Machine-learning estimates, not calculations

R-3m Bi4Se3(0001) on P63mc CdS(0001)A by ML-predicted r2SCAN+rVV10 (remark: this method failed a lab check: work of separation) → work of separation 0.38 J/m²
P6422 TaSi2(0001) on Fm-3m YN(100) by ML-predicted r2SCAN+rVV10 (remark: this method failed a lab check: work of separation) → work of separation 1.8 J/m²
Fm-3m ScSb (100)/Pm-3m ZrRu (100) by ML-predicted r2SCAN+rVV10 → work of separation 2.89 J/m²
I41/amd NbBO4 (110)/Fm-3m LiBr (100) by ML-predicted r2SCAN+rVV10 → work of separation 0.4 J/m²
Cmcm YGe3 (010)/Im-3m K (110) by ML-predicted r2SCAN+rVV10 → work of separation 1.25 J/m²
Pm-3m TiRu(110) on Cmc21 Ge2ON2(110) by ML-predicted r2SCAN+rVV10 (remark: this method failed a lab check: work of separation) → work of separation 2.99 J/m²
P4/nmm NdOBr (001)/Pnma CaSnO3 (010) by ML-predicted r2SCAN+rVV10 → work of separation 0.46 J/m²
Cmcm ScGe2 (010)/I4/mmm Bi2O2Se (103) by ML-predicted r2SCAN+rVV10 (remark: this method failed a lab check: work of separation) → work of separation 1.77 J/m²
Cmcm YGe (001)/Pm-3m Ti3AlN (100) by ML-predicted r2SCAN+rVV10 → work of separation 2.3 J/m²
Pm-3m TbMg (110)/Pm-3m PrHg (100) by ML-predicted r2SCAN+rVV10 → work of separation 2 J/m²
Fm-3m Ni (111)/Fd-3m Pd13Te3 (111) by ML-predicted r2SCAN+rVV10 → work of separation 3.04 J/m²
Ca (001) on top of Al2SiO5 (001) by ML-predicted r2SCAN+rVV10 (remark: this method failed a lab check: a work of adhesion's change between two substrates) → work of separation 1.76 J/m²